## interface of BiAlO3 with Na0.5Ag0.5SbO3 on a (001) Ba0.5Sr0.5TiO3 substrate
an ML model of a dielectric-dependent hybrid + spin-orbit coupling results
remark: this method failed a lab check
electron barrier from the first layer into the second: -1.19 eV

## interface of In0.375Al0.625P0.4375Sb0.5625 with InAsP (37.5% P) on a (001) InP substrate
ML-HSE06 + spin-orbit coupling results
remark: this method failed a lab check
electron barrier from the first layer into the second: -0.92 eV

## Fr2Na3LiH8 (Amm2)
ML-hybrid DFT (HSE06) results
predicted band gap: 3.48 eV

## CoAl(110) on In2O3(110) (bixbyite structure)
ML-r2SCAN+rVV10 results
remark: this method failed a lab check
work of separation: 2.04 J/m²

## a-SiAlScOx (Si:Al:Sc = 51:47:2)
ML-hybrid DFT (HSE06) results
remark: a learned potential made the glass
predicted gap with tail states: 5.71 eV

## hafnium oxide (210) (polar orthorhombic hafnia type)–CuAu(101) interface
ML-r2SCAN+rVV10 results
remark: this method failed a lab check
work of separation: 1.07 J/m²

## FeCo6Cd5 (P4/mmm)
ML-DFT (r2SCAN) results
formation energy: 0.22 eV per atom

## Ti4PdIn3 (I4/mmm)
ML-DFT (r2SCAN) results
formation energy: -0.34 eV per atom

## Li3Mg2Ca7In3O2S13 (P1)
ML-DFT (r2SCAN) results
shear modulus: 31.6 GPa

## CaIn2TcO6 (R3)
ML-hybrid DFT (HSE06) results
predicted band gap: 2.95 eV

## C16H20N6O8Cu (P-1)
ML-r2SCAN+rVV10 results
hole mass: 19.2 m_e

## Mg9Fe2Ga (P4/mmm)
ML-DFT (r2SCAN) results
predicted band gap: 0.00 eV